Estimates from a network trained on simulations for known or invented materials:

Sr5O4Te in #65; ML-r²SCAN; electronic permittivity 4.10
α-Ta(110)/kesterite Cu2ZnSnS4(001) interface; ML-r²SCAN+rVV10 (remark: this method failed a lab check); work of separation 3.58 J/m²
Sr3Hf2GeB6O18 in #2; ML-DD-RSH-CAM with spin-orbit coupling; predicted band gap 8.98 eV
cubic YSe(100)/tetragonal ZnSiAs2(101) interface; ML-r²SCAN+rVV10 (remark: this method failed a lab check); work of separation 0.99 J/m²
amorphous Hf65Al35 oxynitride with 42% N; ML-r²SCAN with HSE06's shift (remark: a learned potential made the glass; this method failed a lab check); predicted Tauc gap 3.64 eV
NdLiSi (01-1) in #1; ML-r²SCAN; work function 2.85 eV
Cu8SiSe6 in #31; ML-r²SCAN; predicted band gap 0.62 eV
ordered Sc0.125Al0.875N in #8; ML-GW (G0W0 from r²SCAN); predicted band gap 5.90 eV
In8Ti21Y3P4 (101) in #119; ML-r²SCAN; work function 3.78 eV
SnAl7Sc7B14O44 in #148; ML-r²SCAN (remark: without LO-TO splitting); highest zone-center phonon frequency 1352 cm⁻¹
Ga2NiLi in #123; ML-r²SCAN; mean linear thermal expansion at 300 K 21.4 ppm/K
ordered Hf0.25Ti0.75Ge (11-22) in #162; ML-r²SCAN; surface energy 1.39 J/m²
Ca3N2 in #12, S_N; an ML model of the study of a defect (r²SCAN+rVV10, against HSE06's band edges) (remark: further charges may be stable); defect's formation energy in mid-gap, under the growth that favours it 0.73 eV
Zn2In3F8 in #140; ML-r²SCAN; predicted band gap 0.00 eV
AgCs2O3 in #63; ML-r²SCAN+U; predicted band gap 0.73 eV
Bi2ZrO5 in P1; ML-r²SCAN+rVV10; hole mass 2.05 m_e
amorphous Al0.64Hf0.36O1.557N0.082; ML-r²SCAN with HSE06's shift (remark: a learned potential made the glass; this method failed a lab check); predicted Tauc gap 5.19 eV
Bi2SnSr7O12 in #14, Bi_Sr; ML-HSE (remark: further charges may be stable); transition level above valence band (+1/0) 2.46 eV
PdPtCuZn in F-43m; ML-r²SCAN; predicted band gap 0.00 eV
Nb2Ti2KFrO10 in #1; ML-r²SCAN, with HSE06's ε∞; static dielectric constant 27.1
VTaHf2N2 in #63; ML-r²SCAN; plasma frequency 3.73 eV
Ca0.5Pb0.5SnO3/K0.5Na0.5SbO3 on KTaO3(001); an ML model of a dielectric-dependent hybrid with spin–orbit coupling (remark: this method failed a lab check); hole barrier from the first layer into the second 1.17 eV
Mg2Ni6Pt in P1, (101) surface; ML-GGA-PBEsol; surface energy 2.01 J/m²
Mg3Zr2PaO9 in Fmmm; ML-HSE; predicted band gap 1.29 eV